Ir2La7Te2 (space group Imm2) by ML-r2SCAN meta-GGA → formation energy -1.04 eV/atom
BiPd3 (space group Pmmn), (001) slab by ML-r2SCAN meta-GGA → work function 4.50 eV
Al2CaAs2 (space group P6_3/mmc), neutral As vacancy, As-rich conditions by ML-r2SCAN meta-GGA → formation energy 4.15 eV
ordered ZnAgTe1.5S1.5As (space group P2/m) by ML-r2SCAN meta-GGA → shear modulus 15.1 GPa